Machine-learning estimates, not calculations

gallium monoarsenide, Ag_Ga-V_As pair
functional: ML-DFT-HSE06
remark: shallow levels aren't counted
(-1/-3) thermodynamic transition level below the conduction band edge: 0.03 eV

gallium mononitride, Hf_Ga-N_i pair
functional: ML-DFT-HSE06
remark: shallow levels aren't counted
(+2/+1) thermodynamic transition level below the conduction band edge: 2.27 eV